Surrogate-model predictions

estimated r2SCAN+rVV10 predicts that tetragonal actinium oxychloride (001) with a cubic potassium hexachlorostannate (100) overlayer has an interfacial work of separation of 0.3 J/m^2.